Machine-learning estimates for real and hypothetical materials (not simulated directly):

With ML-DFT-r2SCAN, we obtain for monoclinic CoNi$_{2}$Sb$_{2}$Rh (C2/m, No. 12) a formation enthalpy of -0.15 eV per atom.
Calculations on monoclinic Dy$_{3}$Si$_{2}$O$_{6}$Cl$_{5}$ (C2/m, No. 12) with ML-DFT-r2SCAN yield a formation enthalpy of -3.12 eV per atom.
With ML-DFT-r2SCAN, we obtain for orthorhombic Sc$_{3}$Cu$_{4}$Sn$_{2}$ (Cmcm, No. 63) a formation enthalpy of -0.42 eV per atom.
Calculations on CaScB4 (P6/mmm) with ML-DFT-r2SCAN yield a formation enthalpy of -0.61 eV per atom.